Estimates for ideal, clean interfaces

[surrogate r2SCAN+rVV10] Immm V3B4(001) on I4/mcm SrS2(001) (remark: this method failed a lab check: work of separation): interfacial work of separation = 2.85 J m⁻²
[surrogate r2SCAN+rVV10] film of Pu2C3-type Y2C3(110) on bcc Nb(100): interfacial work of separation = 3.66 J m⁻²
[surrogate r2SCAN+rVV10] film of cubic ScPt3(111) on rhombohedral ZnGeO3(0001) (remark: this method failed a lab check: work of separation): interfacial work of separation = 1.59 J m⁻²
[surrogate r2SCAN+rVV10] film of orthorhombic Cu3Sn(001) on TiO2(100) [P4_2/mnm] (remark: this method failed a lab check: work of separation): interfacial work of separation = 0.43 J m⁻²
[surrogate r2SCAN+rVV10] NiAl(110) on Sr-ended SrVO3(001) (cubic perovskite structure) (remark: this method has passed no lab check, and failed one on pairs that react): interfacial work of separation = 1.01 J m⁻²
[surrogate r2SCAN+rVV10] film of cubic NaCl(100) on orthorhombic RuAs2(101): interfacial work of separation = 0.36 J m⁻²
[surrogate r2SCAN+rVV10] film of body-centered tetragonal In(001) on monoclinic Ir4Si5(001): interfacial work of separation = 2.25 J m⁻²
[surrogate r2SCAN+rVV10] film of TaN(11-20) [P-62m] on L12 NbRh3(111): interfacial work of separation = 3.11 J m⁻²
[surrogate r2SCAN+rVV10] film of monoclinic Nb2O5(100) on cubic Cs2GeF6(111): interfacial work of separation = 0.25 J m⁻²
[surrogate r2SCAN+rVV10] film of bcc W(110) on rhombohedral Ba2NF(10-14) (remark: this method failed a lab check: work of separation): interfacial work of separation = 1.91 J m⁻²
[surrogate r2SCAN+rVV10] P63/mmc Hf(10-10) on I4/mmm Pt2Si(101): interfacial work of separation = 4.2 J m⁻²
[surrogate r2SCAN+rVV10] film of antiperovskite Ti3AlN(110) on trirutile Bi2MgO6(110) (remark: this method failed a lab check: work of separation): interfacial work of separation = 9.3 J m⁻²
[surrogate r2SCAN+rVV10] R3c BiFeO3(11-20) on Pnma LaGaO3(100): interfacial work of separation = 2.9 J m⁻²
[surrogate r2SCAN+rVV10] film of bcc W(110) on orthorhombic GeF2(011) (remark: this method failed a lab check: work of separation): interfacial work of separation = 1.23 J m⁻²
[surrogate r2SCAN+rVV10] film of tetragonal W5Si3(100) on cubic MgPd(100): interfacial work of separation = 2.91 J m⁻²
[surrogate r2SCAN+rVV10] film of pyrite-type CuS2(110) on rhombohedral Al2O3(01-12) (remark: this method failed a lab check: work of separation): interfacial work of separation = 0.56 J m⁻²